ML-hybrid DFT (HSE06) predicts that Al4 Cs16 Hf3 O12 (P-43n, #218) has a predicted band-gap energy of 0.5 eV.

ML-r2SCAN+rVV10 with HSE06 band edges gives the NiAl (110)–single-layer BiOBr interface (remark: this method failed a lab check) an n-type barrier height of -0.1 eV.

ML-r2SCAN+rVV10 predicts that Al2 As5 Ba2 K1 Sn1 (P-3, #147) (temperature: 300) has an average LTC at 300 K excluding isotope scattering, from r2SCAN Boltzmann transport calculations of 1.8 W/(m K).

ML-r2SCAN with HSE06 band edges gives CdS (10-10) contacted by CaSi2 (remark: this method failed a lab check) an n-type barrier height of -0.2 eV.

ML-r2SCAN+rVV10 with HSE06 band edges predicts that Fm-3m SrS (100) with a Cmc2_1 Al4CO4 (110) overlayer has a valence-band offset (Al4CO4 minus SrS) of -1.0 eV.

ML-DFT (r2SCAN) gives ZrNi2Ge3 (I4/mmm) a bulk resistivity at room temperature of 32 uOhm cm.

ML-r2SCAN+rVV10 gives glassy silicon hafnium yttrium oxynitride (Si0.78Hf0.11Y0.11O0.323N1.081) (remark: a learned potential made the glass) a mass density of 4.1 g/cm^3.

ML-HSE06 with spin–orbit coupling predicts that the ZnTe/In0.4375Al0.5Ga0.0625P interface, strained to GaAs (110) (remark: this method failed a lab check) has a conduction-band offset (In0.4375Al0.5Ga0.0625P minus ZnTe) of -0.3 eV.

ML-r2SCAN+U predicts that Al6 Mg3 O16 Zn1 (Fddd, #70) has a conduction-band effective mass of 3 m0.

ML-r2SCAN+rVV10 with HSE06 band edges gives a Rh (001)/corundum-type In2O3 (0001) stack an n-type barrier height of -0.2 eV.

ML-r2SCAN+rVV10 gives Bi1 Li1 O2 (Ibam, #72) a conduction-band effective mass of 0.5 m0.

ML-r2SCAN+rVV10 gives the (001) surface of AgMg2GaS4 (I-42m) (from the bulk band edges) an ionisation energy of 7.3 eV.

ML-DFT (r2SCAN) gives Al1 Co2 Rh2 Ti2 Zn1 (P-4m2, #115) a formation energy of -0.7 eV per atom.

ML-r2SCAN+rVV10 predicts that a Cmc2_1 BaZnF4 (110)/P-6m2 WC (10-11) junction (remark: this method failed a lab check) has a separation work of 1.6 J m⁻².

ML-r2SCAN+rVV10 gives a Cmcm V2B3 (010)/P-3m1 Zr5Te6 (11-20) junction, lattice match 3 (remark: this method failed a lab check) a separation work of 2.7 J m⁻².

ML-DFT (r2SCAN) gives AcGe4H18Pd10 (P3m1) a formation energy of -0.2 eV per atom.

ML-hybrid DFT (HSE06) gives Ac1 B6 O18 Sr6 Tm1 (R-3, #148) (remark: 4f levels left out) a predicted band-gap energy of 6.3 eV.

ML-DFT (r2SCAN) predicts that Ag1 Ca1 Zn5 (P321, #150) has a shear modulus of elasticity of 26 GPa.

ML-hybrid DFT (HSE06) predicts that the point defect C_P in Al4 Ga1 P5 (Imm2, #44) (remark: further charges may be stable) has a (0/-1) thermodynamic transition level above the valence band edge of 0.1 eV.

ML-r2SCAN+rVV10 gives glassy Se0.56Sb0.34In0.1 (remark: a learned potential made the glass) a mass density of 5.4 g/cm^3.

ML-r2SCAN+rVV10 with HSE06 band edges gives Li on Zn's site in Zn2TeSe (R3m) (remark: further charges may be stable) a (0/-1) thermodynamic transition level above the valence band edge of 0.0 eV.

ML-DFT (r2SCAN) gives the (0 2 3) Ag1 Au2 Ca1 surface (Cmcm, #63) an E_vac − E_F of 3.7 eV.

ML-DFT (r2SCAN) gives Br1 In2 O4 Tb1 (Cm, #8) a conduction-band effective mass of 0.3 m0.

ML-r2SCAN+rVV10 with HSE06 band edges predicts that P4/mmm NbRu(101) on Pnma YScO3(001) (remark: this method failed a lab check) has an n-type barrier height of 2.3 eV.

ML-r2SCAN+rVV10 with HSE06 band edges predicts that the V (110)–single-layer SnS2 interface (remark: this method failed a lab check) has an n-type barrier height of 1.0 eV.

ML-HSE06 with spin–orbit coupling predicts that ZnO/Al0.3125Ga0.6875N on Mg0.375Zn0.625O(10−10) (remark: this method failed a lab check) has a conduction-band offset (Al0.3125Ga0.6875N minus ZnO) of 0.6 eV.

ML-DFT (r2SCAN) predicts that La6 Li1 Zn2 (Immm, #71) has a formation energy of -0.1 eV per atom.

ML-r2SCAN+rVV10 gives Ca1 Sn1 Te2 (P4/mmm, #123) a conduction-band effective mass of 0.14 m0.

ML-r2SCAN+rVV10 predicts that a Pm-3m HfRu (100)/F-43m GaAs (110) junction (remark: this method failed a lab check) has a separation work of 2.9 J m⁻².

ML-r2SCAN+rVV10 predicts that a Re (0001)/B-terminated VB2 (0001) stack (remark: this method failed a lab check) has an ideal work of separation (W_sep) of 5.1 J m⁻².

an ML model of a dielectric-dependent hybrid with spin–orbit coupling gives the KSb0.25Ta0.75O3/Ca0.5Ba0.5TiO3 interface, strained to Sr0.5Pb0.5HfO3 (001) (remark: this method failed a lab check) a valence-band offset (KTa0.75Sb0.25O3 minus Ba0.5Ca0.5TiO3) of -0.4 eV.

ML-hybrid DFT (HSE06) predicts that Cr9In5Rh6Se30 (Pm) has a predicted band-gap energy of 0.3 eV.